None of the values below was calculated or measured; each is a machine-learned estimate of what the named method would yield. Some random noise has been added.

The value we adopt for the estimated DFT-r2SCAN segregation energy (minimum dopant energy over interface sites minus its energy within the semiconductor) of Te on a host lattice site at the HfB<sub>2</sub> (AlB2 type)/Si(001) interface (remark: an idealized interface) is -1.6 eV.
The bulk-to-interface transfer energy (dopant energy at the best interface site minus that in the semiconductor) for Se substituting for Si placed at the ScNi<sub>2</sub>Ga-on-Si(110) interface (remark: an idealized interface), according to estimated DFT-r2SCAN, is about -2.20 eV.
For CaGe on Ge(110) with the Ni interstitial at the interface (remark: an idealized interface), the estimated DFT-r2SCAN interfacial segregation energy is -1.14 eV.
As for the B_Si substitutional defect at the interface between V<sub>3</sub>Ge (relaxed from COD 1538974) and Si(001) (remark: an idealized interface), the segregation energy (minimum dopant energy over interface sites minus its energy within the semiconductor) with estimated DFT-r2SCAN comes out at about -1.46 eV.
Note on the W(110)/B-terminated ScB<sub>2</sub>(11-21) junction incorporating F impurities at 9.5e14 cm⁻² (remark: this method has passed no lab check, and failed one on pairs that react): work of separation with estimated r2SCAN+rVV10 is about 0.71 J/m^2.
Q: What is the estimated DFT-HSE06 binding energy of the complex (neutral defects, energy cost of separating the pair) for the complex formed by W on a lattice site and Au on a lattice site in diamond cubic Si? A: 0.4 eV.
For a system consisting of an overlayer of Ti(0001) on WC-terminated W<sub>2</sub>C(110) with 8.8e14 F atoms per square centimetre at the buried interface (remark: this method has passed no lab check, and failed one on pairs that react), the estimated r2SCAN+rVV10 film-substrate work of separation (including relaxation, with the impurity remaining on the surface where it is more stable) is about 3.2 J/m^2.
When C on a host lattice site at the SiGe(110) face beneath a layer of Pd (remark: an idealized interface) is treated with estimated DFT-r2SCAN, the interface segregation energy is -0.9 eV.
We report the estimated r2SCAN+rVV10 relaxed work of separation (impurity left on the energetically preferred surface) for Pt(001) on Pd-terminated PdCoO<sub>2</sub>(0001) with 3.6 atoms of C per square nanometre between them (remark: this method has passed no lab check, and failed one on pairs that react) as 4.4 J/m^2.
For the Al-on-Si substitution at the a-ErLaO<sub>3</sub>/Si(001) interface (remark: an idealized interface; a learned potential made the glass), the interfacial segregation energy (energy at the preferred interface site, taking the semiconductor interior as zero) expected from estimated DFT-r2SCAN is -0.7 eV.
The estimated DFT-HSE06 binding energy of the complex for neutral defects (positive if bound) for a Pd interstitial complexed with a Nb substitutional ($\mathrm{Pd_{i}}$–$\mathrm{Nb_{Si}}$) in silicon is about 1.6 eV.
As for the ruthenium-copper pair (Ruᵢ–Cu_Si) in zinc blende SiGe (F-43m, No. 216, long-range-ordered alloy), the binding energy of the complex for neutral defects (positive if bound) with estimated DFT-HSE06 comes out at about 2.09 eV.
If estimated DFT-r2SCAN is used for an interstitial Zn atom at the SiGe(110) face beneath a layer of Al (remark: an idealized interface), the resulting interfacial dopant segregation energy is -1.70 eV.
